Task: estimate the ML-r²SCAN result for a (122) slab of orthorhombic ZrSbAl (Amm2, No. 38).
Answer: surface formation energy 1.1 J/m^2

Task: estimate the ML-r²SCAN result for a (0001) slab of trigonal RuMgS₂ (P3̄m1, No. 164).
Answer: surface formation energy 1.0 J/m^2